# ML estimates for possibly hypothetical materials (not first-principles results)

When the GaAs$_{1-x}$Sb$_x$ (x = 0.5)–MgS$_{0.0625}$Se$_{0.4375}$Te$_{0.5}$ heterointerface (substrate: InAs(110)) is calculated with ML-HSE06 with spin–orbit coupling (remark: this method failed a lab check), the valence-band edge of GaAs$_{0.5}$Sb$_{0.5}$ above that of MgS$_{0.0625}$Se$_{0.4375}$Te$_{0.5}$ is 1.57 eV.
When the (131) facet of VMg$_5$C$_4$ (C2/m, No. 12) is calculated with ML-r2SCAN, the vacuum work function is 3.66 eV.
We ran ML-r2SCAN+rVV10 on Li$_3$InY$_2$Se$_6$ (I$\bar{4}$, No. 82) and found that its conduction-band effective mass is 0.66 m_e.
When iron vacancy diffusion in AuFe$_7$ (Fm$\bar{3}$m, No. 225) (path: the easiest) is calculated with ML-r2SCAN on a learned potential's paths, the migration energy is 0.64 eV.
When amorphous Ni78La22 oxynitride with 32% N is calculated with ML-r2SCAN+rVV10 (remark: a learned potential made the glass), the elastic modulus (E) is 88 GPa.
We ran ML-r2SCAN+rVV10 with HSE06 band edges on a copper atom occupying an oxygen lattice site in TlSr$_2$SbO$_6$ (R$\bar{3}$, No. 148) (optimal growth conditions for forming the defect) (remark: further charges may be stable) and found that its defect formation energy at mid-gap is 2.04 eV.
When tetragonal ZrS(001) on a cubic ZnGa$_2$O$_4$(111) substrate is calculated with ML-r2SCAN+rVV10 with HSE06 band edges (remark: this method failed a lab check), the electron barrier height is 0.60 eV.
When diamond(100) contacted by TaSn$_2$ is calculated with ML-r2SCAN with HSE06 band edges (remark: this method failed a lab check), the electron barrier height is 4.11 eV.
We ran ML-r2SCAN+U on HfZr3NbV3Bi4O24 (Cmcm) and found that its formation energy is -2.64 eV atom⁻¹.
When Cu vacancy in CaV2Cu3O9 (Pm) (in the growth that favours it most) is calculated with ML-r2SCAN with HSE06 band edges (remark: further charges may be stable), the defect formation energy at mid-gap is 1.73 eV.
We ran ML-r2SCAN on K$_2$Ru$_3$O$_8$ (C2/m, No. 12) (remark: without LO-TO splitting) and found that its ω$_{max}$(Γ) is 676 1/cm.
We ran ML-r2SCAN on the (100) facet of Ca$_2$TiSe$_4$ (P2$_1$, No. 4) and found that its ionisation energy is 5.69 eV.
When the In$_x$Al$_{1-x}$Sb (x = 0.1875)–InAs heterointerface (substrate: InP(001)) is calculated with ML-HSE06 with spin–orbit coupling (remark: this method failed a lab check), the valence-band edge of In$_{0.1875}$Al$_{0.8125}$Sb above that of InAs is 0.47 eV.
When Y$_5$Zn$_2$As$_3$ (R$\bar{3}$m, No. 166) is calculated with ML-r2SCAN, the orientation-averaged linear expansion coefficient α(300 K) is 11.9 ppm/K.
When ScTiNi$_4$Al$_2$ (P4/mmm, No. 123) is calculated with ML-r2SCAN, the formation energy is -0.61 eV atom⁻¹.
When Tb$_3$Co$_2$Al$_3$ (Cmcm, No. 63) is calculated with ML-r2SCAN, the formation energy is -0.37 eV atom⁻¹.
When Sr$_2$Sn$_3$O$_8$ (C2/m, No. 12) is calculated with ML-r2SCAN, the estimated bandgap energy is 3.07 eV.
We ran ML-HSE06 on Ca$_4$ZnAl$_2$Si$_3$O$_{14}$ (C2/c, No. 15) and found that its ion-clamped dielectric constant is 2.96.
We ran ML-r2SCAN on Ca3YCdPS5 (R3c) and found that its conduction-band effective mass is 0.52 m_e.
When Sc$_3$HgAl (P$\bar{4}$, No. 81) is calculated with ML-PBEsol with spin–orbit coupling, the intrinsic resistivity at 300 K is 123 uOhm cm.
We ran ML-HSE06 with spin–orbit coupling on ZnS0.5Te0.5/MgS on InP(001) (remark: this method failed a lab check) and found that its valence-band edge of ZnS$_{0.5}$Te$_{0.5}$ above that of MgS is 1.93 eV.
We ran ML-HSE06 with spin–orbit coupling on the In$_x$Ga$_{1-x}$P (x = 0.125)–AlAs heterointerface (substrate: GaP(001)) (remark: this method failed a lab check) and found that its valence-band edge of In$_{0.125}$Ga$_{0.875}$P above that of AlAs is -0.05 eV.
When glassy Hf$_{0.84}$Ge$_{0.11}$Ta$_{0.03}$Si$_{0.02}$O$_{2.02}$ is calculated with ML-r2SCAN+rVV10 (remark: a learned potential made the glass), the mass density is 8.75 g/cc.
When K$_4$RuS$_2$O$_9$ (P2$_1$/m, No. 11) is calculated with ML-HSE06, the estimated bandgap energy is 3.83 eV.
We ran ML-r2SCAN+U+rVV10 on Cs$_2$NbCl$_6$ (P31m, No. 157) and found that its shear modulus μ is 7.9 GPa.
When the (001) facet of cadmium germanium diphosphide (I$\bar{4}$2d, No. 122) is calculated with an ML model of the study of adsorption in HSE06 (starting from r2SCAN+rVV10's structures), the HSE06 adsorption energy of H is -0.28 eV.
When amorphous Ni81Ta7P6Al6 is calculated with ML-r2SCAN (remark: a learned potential made the glass; the modulus is about 15% above a fully relaxed glass's), the elastic modulus (E) is 129 GPa.
When Y4GeAs2S (P2/m) is calculated with ML-HSE06, the estimated bandgap energy is 0.00 eV.
When rhombohedral Bi$_2$Te$_2$Se(0001)/tetragonal CuGaSe$_2$(101) is calculated with ML-r2SCAN+rVV10 with HSE06 band edges, the valence-band edge of Bi$_2$Te$_2$Se above that of CuGaSe$_2$ is -0.16 eV.
When Mg$_3$Ni$_2$Mo$_7$O$_{28}$ (R3, No. 146) (at T = 300 K) is calculated with ML-r2SCAN+U, the lattice thermal conductivity without isotope scattering is 1.53 W/mK.
When C$_{13}$H$_9$BCl$_3$N (P$\bar{1}$, No. 2) is calculated with ML-HSE06, the estimated bandgap energy is 2.79 eV.
When amorphous Ca0.6Zr0.4O1.4 on InGaAs2 is calculated with ML-r2SCAN with hybrid band edges (remark: a learned potential made the glass; this method failed a lab check), the electron tunneling barrier is 2.68 eV.